Estimated by a model fitted to DFT

Compound & Functional & Remark & Work of separation [J/m²] \\
\hline
P63/mmc Er(10-10) on Cmcm Hf3AlN(021) & surrogate r²SCAN+rVV10 & - & 3.2 \\
TmAu(110)/cubic PbTiO3(110) & surrogate r²SCAN+rVV10 & this method failed a lab check: work of separation & 2.34 \\
Fd-3m TiW(100) [bcc (100)] on Pm-3m Ti3InN(100) & surrogate r²SCAN+rVV10 & - & 3.65 \\
LiBr(100)/BiOCl(001) & surrogate r²SCAN+rVV10 & - & 0.4 \\
SrSe(100)/Zr3GeO8(001) & surrogate r²SCAN+rVV10 & - & 0.57 \\
Pm-3m HoTl(111) on Pm-3m ScPt(110) & surrogate r²SCAN+rVV10 & - & 2.24 \\
Fd-3m CoAl2O4(100) on R-3m CuInO2(11-20) & surrogate r²SCAN+rVV10 & - & 1.67 \\
TiH2(101)/V2AlC(10-10) & surrogate r²SCAN+rVV10 & - & 1.9 \\
As(0001)/Ti2O3(11-20) & surrogate r²SCAN+rVV10 & - & 0.51 \\
SrAl4O7(001)/LiO(10-12) & surrogate r²SCAN+rVV10 & - & 1.15 \\
YSb(100)/hexagonal NbN(10-10) & surrogate r²SCAN+rVV10 & - & 1.12 \\
C2/m Ni3Sn4(100) on R-3m Sr2NI(0001) & surrogate r²SCAN+rVV10 & this method failed a lab check: work of separation & 0.63 \\
C40-structured VSi2(0001) with an Au(001) overlayer & surrogate r²SCAN+rVV10 & this method has passed no lab check, and failed one on pairs that react & 2.62 \\
TiAl3(101)/Bi(01-12) & surrogate r²SCAN+rVV10 & - & 1.86 \\
TmAu(110)/BaPdS2(110) & surrogate r²SCAN+rVV10 & this method failed a lab check: work of separation & 1.73 \\
CuAu(101)/BiO2(11-1) & surrogate r²SCAN+rVV10 & this method failed a lab check: work of separation & 1.23 \\
KPrO2(0001)/cubic ZnS(111)B & surrogate r²SCAN+rVV10 & - & 0.84 \\
NbPd3(001)/Bi2TeO5(100) & surrogate r²SCAN+rVV10 & this method failed a lab check: work of separation & 2.38 \\
fluorite-structured SrF2(110) with a Pb(111) overlayer & surrogate r²SCAN+rVV10 & this method failed a lab check: a work of adhesion's change between two substrates & 0.33 \\
Pm-3m YZn(111) on P-3m1 HfTe2(0001) & surrogate r²SCAN+rVV10 & - & 1.29 \\
YbPd(111)/RuAl2(001) & surrogate r²SCAN+rVV10 & this method failed a lab check: work of separation & 3.13 \\
Fe(111)/Nb3Ge(111) & surrogate r²SCAN+rVV10 & - & 4.96 \\
BaPd(010)/Rb2CaH4(001) & surrogate r²SCAN+rVV10 & this method failed a lab check: work of separation & 0.57 \\
TmMg(100)/Cr(100) & surrogate r²SCAN+rVV10 & - & 2.45 \\
P63/mmc Tc(0001) on Fm-3m Ni(111) & surrogate r²SCAN+rVV10 & - & 4.8 \\
P63/mmc Ru(10-11) on P21/m TaSe3(001) & surrogate r²SCAN+rVV10 & - & 2.39 \\
Fd-3m HfW2(100) on I41/a SrZnF4(001) & surrogate r²SCAN+rVV10 & this method failed a lab check: work of separation & 1.98 \\
fluorite-structured CoSi2(110) with a Pt(111) overlayer & surrogate r²SCAN+rVV10 & this method has passed no lab check, and failed one on pairs that react & 4.44 \\
ZrB12(110)/CsH(110) & surrogate r²SCAN+rVV10 & this method failed a lab check: work of separation & 0.97 \\
SnS2(0001)/Rb2PtS2(011) & surrogate r²SCAN+rVV10 & - & 0.42 \\
P4bm Ba2TiSi2O8(100) on Pnma GeS(100) & surrogate r²SCAN+rVV10 & - & 0.53 \\
TaNi2(112)/SrCaGe(101) & surrogate r²SCAN+rVV10 & this method failed a lab check: work of separation & 2.22 \\